hexagonal TiGa3Si2 (space group P6/mmm, no. 191) was studied in ML-r²SCAN, where its bulk modulus equals 101 GPa.
Within ML-r²SCAN, monoclinic LaGdAg2Se2S2 (space group Pm, no. 6) is found to have a bulk modulus of 61 GPa.
Within ML-r²SCAN+rVV10, Tl4In3AlS8 (space group Cc) is found to have a bulk modulus of 29 GPa.
orthorhombic Co2SiB2 (space group Cmmm, no. 65) was studied in ML-r²SCAN, where its bulk modulus equals 239 GPa.
Within ML-r²SCAN, Y2Fe2CoRhAl2 (space group P-1) is found to have a bulk modulus of 101 GPa.
triclinic Ag2CuFeAl4 (space group P-1, no. 2) was studied in ML-r²SCAN+U, where its bulk modulus equals 112 GPa.
Within ML-r²SCAN, La3Au4In2 (space group Amm2) is found to have a bulk modulus of 79 GPa.
cubic Fr2ErBH8 (space group Fm-3m, no. 225) was studied in ML-r²SCAN+rVV10, where its bulk modulus equals 25 GPa.
Within ML-r²SCAN+rVV10, monoclinic In7Ag3Te5S3 (space group C2/m, no. 12) is found to have a bulk modulus of 41 GPa.
monoclinic Y2NbRhGe2C (space group Cm, no. 8) was studied in ML-r²SCAN, where its bulk modulus equals 124 GPa.
rhombohedral Al6Hf (space group R-3m, no. 166) was studied in ML-r²SCAN, where its bulk modulus equals 94 GPa.
triclinic Sr7Ca6La3Ga6Ir12 (space group P-1, no. 2) was studied in ML-r²SCAN, where its bulk modulus equals 64 GPa.
Within ML-r²SCAN, trigonal SrHf15Mg4V3In13 (space group P31m, no. 157) is found to have a bulk modulus of 82 GPa.
Hf4ZnC2Bi (space group P-6m2) was studied in ML-r²SCAN, where its bulk modulus equals 132 GPa.
Within ML-r²SCAN, orthorhombic Mg2Sc4Cu3PdAu2 (space group Pmma, no. 51) is found to have a bulk modulus of 95 GPa.
Within ML-r²SCAN+rVV10, hexagonal Y3Te4Se2 (space group P-6m2, no. 187) is found to have a bulk modulus of 43 GPa.